Estimated by a model fitted to DFT

Crystal; Method; Remark; Separation work [J/m^2]
I4/mcm Co2B (101) on a Pnma CaTiO3 (001) substrate; surrogate r²SCAN+rVV10; this method failed a lab check: work of separation; 1.21
Im-3m V (100) on a Pmn21 Te2SO7 (010) substrate; surrogate r²SCAN+rVV10; this method failed a lab check: work of separation; 1.25